Learned estimates of DFT results for materials that may not exist (not simulated directly):

ML-r²SCAN+rVV10 run on C5H11NO (Fdd2) finished: hole mass = 7.9 m_e